Machine-learning estimates for possibly hypothetical materials:

Formula, Space group, Functional, Universal anisotropy index
Be2 C1 Ni2 Pr1, "P4/nmm, no. 129", ML-r2SCAN, 0.66
Ag1 Cr5 H11 O8 S1, "P21, no. 4", ML-r2SCAN+rVV10, 0.71
C27 Fe1 Si26, "F-43m, no. 216", ML-r2SCAN, 0.208
Be13 Ca1, "Fm-3c, no. 226", ML-r2SCAN, 0.046